Properties predicted by machine learning for known or invented materials (not calculations)

[ML-r²SCAN+U] Ba₂PdIrO₆ (P2₁/c, monoclinic): bulk modulus = 100 GPa
[ML-r2SCAN meta-GGA] ZnInNb2O6 (Fm-3m): bulk modulus = 187 GPa
[ML-r²SCAN+U] Ca3TiCo2SnO7 (Cc): bulk modulus = 100 GPa
[ML-r²SCAN+rVV10] Sc2InC (P63/mmc): bulk modulus = 88 GPa